Surrogate-model predictions

Formula & Theory & Remark & Work of separation W$_{sep}$ [J/m²] \\
\hline
hexagonal PbI$_{2}$ (0001) [4H polytype] deposited on trigonal CaMg$_{2}$N$_{2}$ (0001) & ML-predicted r2SCAN+rVV10 & - & 0.26 \\
cubic Ir (110) deposited on oP$_{10}$-CrB$_{4}$ (100) & ML-predicted r2SCAN+rVV10 & - & 5.23 \\
hexagonal AuSn (10-10) deposited on tetragonal Cu$_{2}$CdSiTe$_{4}$ (001) & ML-predicted r2SCAN+rVV10 & this method failed a lab check: work of separation & 0.65 \\
WC-type MoP (10-11) deposited on orthorhombic PtSi (011) & ML-predicted r2SCAN+rVV10 & - & 2.74 \\
bcc Li (110) deposited on rhombohedral KYS$_{2}$ (10-14) & ML-predicted r2SCAN+rVV10 & this method failed a lab check: work of separation & 0.55 \\
Fm-3m Ir(111) on C2/c Ta2O5(100) & ML-predicted r2SCAN+rVV10 & this method failed a lab check: work of separation & 1.6 \\
tetragonal BaSe$_{3}$ (100) deposited on cubic InP (111)A & ML-predicted r2SCAN+rVV10 & - & 1.01 \\
hexagonal ScB$_{2}$ (11-20) deposited on tetragonal K$_{2}$HgO$_{2}$ (001) & ML-predicted r2SCAN+rVV10 & this method failed a lab check: work of separation & 2.16 \\
Fm-3m YB12(100) on Fm-3m SrO(100) & ML-predicted r2SCAN+rVV10 & this method failed a lab check: work of separation & 1.74 \\
SrO (110) with an Al (111) overlayer & ML-predicted r2SCAN+rVV10 & this method failed a lab check: a work of adhesion's change between two substrates & 1.61 \\
hexagonal Hf$_{5}$Si$_{3}$ (10-10) deposited on orthorhombic YGe (111) & ML-predicted r2SCAN+rVV10 & - & 2.42 \\
cubic HfN (100) deposited on cubic NaCl (100) & ML-predicted r2SCAN+rVV10 & this method failed a lab check: work of separation & 0.43 \\